Within ML-r2SCAN, Na2Nb2Zr3S12 in P21212, #18 is found to have a bulk modulus of 26.1 GPa.